Approximate values: calculated results with some random noise added.

For a substitutional Zn impurity (Al or Ga site) at the Al0.5Ga0.5As/GaAs(001) interface (1.56×10¹⁴ cm⁻²), the segregation energy from bulk GaAs expected from approximate r2SCAN meta-GGA is 0.06 eV.
Result for tungsten in titanium at 650 K, approximate r2SCAN meta-GGA level, solute segregation energy at the strongest trapping site: -0.47 eV.
The short answer is that the approximate r2SCAN (Ansatz, unrelaxed, k points: 2) E_seg (bulk → site) for the Ga_Ge substitutional defect with 3 Ti, 1 Ge and 2 Si neighbours in the a-Ti0.33(Si,Ge)0.67 contact layer on Si0.5Ge0.5 (site 6 of sample 3) is about -0.6 eV.
The approximate r2SCAN+rVV10 with HSE06 band edges prediction for the conduction band offset of Mg(OH)2 with respect to SnS of a magnesium hydroxide/tin monosulfide van der Waals heterostructure is 2.17 eV.
